Output of a DFT surrogate (not calculations).

We ran ML-r2SCAN meta-GGA on Rb₂BiAlF₆ [#148] and found that its effective mass of holes is 1.67 m0.